compound  symmetry  functional  remark  result
P19H16N2O2S  P-1  ML-HSE  -  estimated band gap 2.3 eV
rhombohedral perovskite-structured lanthanum aluminate (11−20)/tin(100) interface  -  ML-r2SCAN+rVV10  this method failed a lab check  work of separation 0.7 J/m²
amorphous In0.55Al0.21Sn0.16Si0.08O1.62  -  ML-r2SCAN+rVV10  a learned potential made the glass  Young's modulus 113 GPa
I4/mmm SnF4(001) on Fm-3m Co2FeAl(100)  -  ML-r2SCAN+rVV10  this method failed a lab check  work of separation 1.4 J/m²